Surrogate-model predictions

compound; symmetry; case; functional; result
wurtzite GaN; -; nearest-neighbor pair of a Ga atom at an interstitial site and Fe replacing a Ga atom; ML-predicted HSE06; E_B (neutral) 2.39 eV
α-Al2O3; -; nearest-neighbour pair of the S_O substitutional defect and one Sc atom in place of a host Al atom; surrogate HSE06; binding energy at E_F = the valence band's top 0.72 eV
bulk hexagonal BN; -; C substituting for B directly beside the Si_N substitutional defect; estimated HSE06; defect-pair binding energy for C_B(0) + Si_N(-1) → C_B–Si_N(-1) 1.65 eV
fluorite CaF2; -; nearest-neighbor pair of tin on the calcium site and an O_F substitution; estimated HSE06; binding energy of the pair in charge state +1 2.58 eV
zinc-blende GaP; -; substitutional Re on the Ga sublattice next to Y at a Ga site; estimated HSE06; complex binding energy, Re_Ga(+2) + Y_Ga(0) → Re_Ga–Y_Ga(+2) 0.17 eV
cubic Sc2O3; -; As on O's site next to C on O's site; ML-predicted HSE06; E_B (neutral) 2.81 eV
bixbyite In2O3; Ia-3; Se on O's site next to a vacancy of In; surrogate HSE06; binding energy (attraction positive) for Se_O(0) + v_In(-1) → Se_O–v_In(-1) 3.28 eV
rutile GeO2; P42/mnm; Br_O-V_O complex; surrogate HSE06; fixed-charge binding energy (q = +3) -0.12 eV
silicon-I; -; vanadium interstitial adjacent to the H interstitial; surrogate DFT-HSE06; complex binding energy for neutral pair from neutral constituents (energy released on pairing) 2.19 eV
2H-MoS2; -; F at a site normally held by S adjacent to the Cl_S substitutional defect; surrogate HSE06; binding energy (positive if they attract) (Fermi level at the valence band's top) -0.12 eV
4H-SiC; -; Na on Si's site next to interstitial Mn; estimated HSE06; charge-neutral pair binding energy 4.32 eV
zinc-blende AlAs; -; W on Al's site next to a vacancy of Al; ML-HSE06; binding energy in the neutral charge state 2.35 eV
diamond (C); -; O_C-C_i complex; ML-estimated HSE06; equilibrium binding energy at the valence band's top 3.48 eV
monoclinic HfO2; P21/c; vacancy of Hf next to interstitial Cr; surrogate HSE06; binding energy with the Fermi level at the conduction band's bottom 0.78 eV
monoclinic ZrO2; -; Cu occupying one Zr site immediately neighbouring an interstitial H atom; ML-estimated HSE06; binding energy, neutral complex from neutral partners 5.01 eV
diamond-cubic Ge; Fd-3m; complex of ruthenium substituting for germanium and a Ti_Ge substitution; surrogate HSE06; binding energy (positive if they attract) (Ru_Ge(+1) + Ti_Ge(0) → Ru_Ge–Ti_Ge(+1)) 0.33 eV